Estimates for ideal, clean interfaces

crystal & functional & remark & ideal work of separation [J m-2] \\
\hline
Ho (0001) (P6$_{3}$/mmc)/LaS (100) (Fm-3m) interface & surrogate r2SCAN+rVV10 & - & 1.4 \\
Nb$_{4}$O$_{5}$ (101) (P4$_{2}$/nmc)/TcP$_{3}$ (100) (Pnma) interface & surrogate r2SCAN+rVV10 & this method failed a lab check: work of separation & 1.65 \\
As$_{2}$Te$_{3}$ (100) (C2/m)/AlF$_{3}$ (0001) (R-3c) interface & surrogate r2SCAN+rVV10 & - & 0.22 \\
NbIr$_{3}$ (100) (Pm-3m)/Ti$_{5}$Al$_{2}$C$_{3}$ (0001) (R-3m) interface & surrogate r2SCAN+rVV10 & - & 6.42 \\
InPO$_{4}$ (010) (Cmcm)/BaSiO$_{3}$ (001) (P2$_{1}$2$_{1}$2$_{1}$) interface & surrogate r2SCAN+rVV10 & - & 0.8 \\
Dy (0001) (P6$_{3}$/mmc)/Cs$_{2}$SnCl$_{6}$ (111) (Fm-3m) interface & surrogate r2SCAN+rVV10 & this method failed a lab check: work of separation & 1.55 \\
PaIr$_{3}$ (111) (Pm-3m)/WSe$_{2}$ (0001) (P6$_{3}$/mmc) interface & surrogate r2SCAN+rVV10 & this method failed a lab check: work of separation & 1.24 \\
Na (110) (Im-3m)/Gd$_{3}$NbO$_{7}$ (111) (Cmcm) interface & surrogate r2SCAN+rVV10 & this method failed a lab check: work of separation & 1.16 \\
PdCoO$_{2}$ (0001) (R-3m)/NdPdBi (110) (F-43m) interface & surrogate r2SCAN+rVV10 & this method failed a lab check: work of separation & 3.45 \\
Pnma Fe3C(110) on P63/mmc Ti2AlC(0001) & surrogate r2SCAN+rVV10 & - & 4.36 \\
Al (111) in contact with C (111) (diamond structure) & surrogate r2SCAN+rVV10 & this method failed its lab check & 0.78 \\
Pd$_{4}$S (100) (P-42$_{1}$c)/GdTaO$_{4}$ (001) (P2/c) interface & surrogate r2SCAN+rVV10 & this method failed a lab check: work of separation & 1.3 \\
In(101) on SiC(110) (zinc blende structure) & surrogate r2SCAN+rVV10 & this method failed its lab check & 1.93 \\
MnPd (110) (P4/mmm)/BaTiO$_{3}$ (210) (P4mm) interface & surrogate r2SCAN+rVV10 & this method failed a lab check: work of separation & 1.58 \\
Hf$_{2}$Si (101) (I4/mcm)/FeCo (110) (Pm-3m) interface & surrogate r2SCAN+rVV10 & - & 3.7 \\
ZrB$_{12}$ (100) (Fm-3m)/ZrO$_{2}$ (001) (P4$_{2}$/nmc) interface & surrogate r2SCAN+rVV10 & this method failed a lab check: work of separation & 2.26 \\
Cu$_{2}$CdSiTe$_{4}$ (110) (I-42m)/ThSe$_{2}$ (101) (Pnma) interface & surrogate r2SCAN+rVV10 & - & 0.47 \\
Sn(100) on NaTaO3(120) (orthorhombic perovskite structure) & surrogate r2SCAN+rVV10 & this method failed a lab check: a work of adhesion's change between two substrates & 0.45 \\
NiSi (001) (Pnma)/CoSn$_{2}$ (101) (I4/mcm) interface & surrogate r2SCAN+rVV10 & - & 2.02 \\
P-1 HfZrO4(001) [baddeleyite (001)] on R-3m BaGeF6(10-10) & surrogate r2SCAN+rVV10 & - & 0.65 \\
AlO$_{2}$H (100) (Pnma)/TlSbTe$_{2}$ (01-12) (R-3m) interface & surrogate r2SCAN+rVV10 & - & 0.26 \\
AlAs (110) (F-43m)/Cu$_{3}$NbS$_{4}$ (110) (P-43m) interface & surrogate r2SCAN+rVV10 & - & 0.94 \\
Ta$_{3}$AlC$_{2}$ (0001) (P6$_{3}$/mmc)/Tm (0001) (P6$_{3}$/mmc) interface & surrogate r2SCAN+rVV10 & - & 3.82 \\
NbN (100) (Fm-3m)/NaMgAs (001) (P4/nmm) interface & surrogate r2SCAN+rVV10 & this method failed a lab check: work of separation & 0.54 \\
Mo$_{2}$B (001) (I4/mcm)/InBi (001) (P4/nmm) interface & surrogate r2SCAN+rVV10 & - & 2.27 \\
Fm-3m Rb2S(110) on Fd-3m ZnAl2O4(110) & surrogate r2SCAN+rVV10 & - & 1.04 \\
Ca(111) on TaSi2(0001) (C40 structure) & surrogate r2SCAN+rVV10 & this method has passed no lab check, and failed one on pairs that react & 2.41 \\
Fm-3m Pd(100) on Pnma CsPbBr3(010) & surrogate r2SCAN+rVV10 & this method failed a lab check: work of separation & 1.13 \\
VTc (110) (Pm-3m)/LaOS (201) (Cmce) interface & surrogate r2SCAN+rVV10 & this method failed a lab check: work of separation & 2.39 \\
Pt$_{2}$Si (100) (I4/mmm)/ThCl$_{4}$ (001) (I4$_{1}$/amd) interface & surrogate r2SCAN+rVV10 & this method failed a lab check: work of separation & 0.51 \\
Fe (110) in contact with MoN-terminated MoN (11−20) (δ-MoN type) & surrogate r2SCAN+rVV10 & this method has passed no lab check, and failed one on pairs that react & 3.8 \\
Co (10-11) (P6$_{3}$/mmc)/LaPb$_{3}$ (110) (Pm-3m) interface & surrogate r2SCAN+rVV10 & - & 2.31 \\